Within ML-r2SCAN with HSE06 band edges, Tl_i in Li3TlN2 in P2_1/c, No. 14 (in the growth that favours it most) (remark: further charges may be stable) is found to have a formation energy (charge 0, Fermi level at VBM) of 4.34 eV.